Compound & Symmetry & Functional & Lowest plasmon [eV] \\
\hline
Ga3 Tb2 & P4/m, no. 83 & ML-DFT (r2SCAN) & 13.9 \\
F1 In3 La3 Sb3 Si2 & C2/m, no. 12 & ML-r2SCAN+rVV10 & 12.9 \\
Al1 Ca1 Cr1 Fe2 & I$\bar{4}$m2, no. 119 & ML-DFT (r2SCAN) & 13.6 \\
Fe8 Ga6 Rh9 Y3 & P4/m, no. 83 & ML-DFT (r2SCAN) & 15.1 \\
Ba2Sr5Ca5Pt4 & Cmcm & ML-DFT (r2SCAN) & 6.7 \\
Ru4 Sc1 Sr1 & F$\bar{4}$3m, no. 216 & ML-DFT (r2SCAN) & 9.0 \\
Ca1 Co2 La1 & Amm2, no. 38 & ML-DFT (r2SCAN) & 10.6 \\
Si2 Ta2 Y1 & I4/mmm, no. 139 & ML-DFT (r2SCAN) & 18.3 \\